Calculated results with some random noise added

Within approximate HSE06, the Lu_Hf-Cu_i complex in monoclinic HfO2 is found to have a +2/+1 level, VBM-referenced of 0.92 eV.